## In<sub>2</sub>PtO<sub>5</sub> in I4<sub>1</sub>/amd, no. 141
ML-r2SCAN results
ΔE<sub>f</sub>: -1.29 eV per atom

## K<sub>2</sub>Sr<sub>4</sub>Bi<sub>2</sub>SbAu<sub>21</sub> in P-4m2, no. 115
ML-r2SCAN results
ΔE<sub>f</sub>: -0.43 eV per atom